Rough figures, taken from calculations and perturbed at random.

For a Σ9(114) grain boundary in Mo with O at interstitial site 1, C at interstitial site 2 and C at the tight substitutional site, the E_seg per defect at the approximate LDA (VASP, on a learned potential's structure) level of theory is about -1.76 eV.
For a system consisting of substitutional Zn on the Al site complexed with substitutional Mg on the Al site in alpha-Al2O3, the approximate HSE (0/-) CTL below the CBM is about 7.42 eV.
Note that the approximate r²SCAN solute-vacancy binding energy (positive = attractive) for V_Ag-mediated Sn_Ag diffusion in Ag is 0.2 eV.
Within approximate r²SCAN, the energy of the lowest-lying structure found with net charge -1 and pair distance 4.37 Å, referenced to the closest pair for substitutional Ca on the Al site complexed with substitutional B on the Al site in AlN comes to 0.25 eV.
The approximate r²SCAN data give the E_m (3D, upper bound) for Ag hopping between interstitial positions in rutile GeO2 (q = +1) as about 1.7 eV.
Estimated ideal work of separation with unrelaxed surfaces for crystalline WN on amorphous ZrO2 with 4.5 O/nm² between them (remark: a learned potential made the glass) (approximate r²SCAN): 3.9 J/m2.
